{"compound": "H-terminated diamond(001) with a ScIn3 overlayer", "method": "ML-r2SCAN", "specific interfacial energy [J/m²]": 0.86}
{"compound": "Ga2AsSb(110) with a Ni3Sb overlayer", "method": "ML-r2SCAN", "specific interfacial energy [J/m²]": 0.50}
{"compound": "diamond(111) with a Pb overlayer", "method": "ML-r2SCAN", "specific interfacial energy [J/m²]": 3.87}
{"compound": "YPt2 on AlP(001)", "method": "ML-r2SCAN", "specific interfacial energy [J/m²]": 0.46}
{"compound": "ZnO(10-10) with a Ni2Si overlayer", "method": "ML-r2SCAN", "specific interfacial energy [J/m²]": 1.23}
{"compound": "ZnO(000-1) with a Ca5Sb3 overlayer", "method": "ML-r2SCAN", "specific interfacial energy [J/m²]": -1.77}
{"compound": "AlGaAs2(001) with an YB12 overlayer", "method": "ML-r2SCAN", "specific interfacial energy [J/m²]": 1.55}
{"compound": "Zr2Ag on ZnO(000-1)", "method": "ML-r2SCAN", "specific interfacial energy [J/m²]": -4.63}
{"compound": "Ga2AsP(001) with a CoSn2 overlayer", "method": "ML-r2SCAN", "specific interfacial energy [J/m²]": 0.75}
{"compound": "ZnO(0001) with an ErZn12 overlayer", "method": "ML-r2SCAN", "specific interfacial energy [J/m²]": -0.38}
{"compound": "AlGaAs2(001) with a MgCu2 overlayer", "method": "ML-r2SCAN", "specific interfacial energy [J/m²]": 0.53}
{"compound": "Rh2Sb on 3C-SiC(001)", "method": "ML-r2SCAN", "specific interfacial energy [J/m²]": 0.86}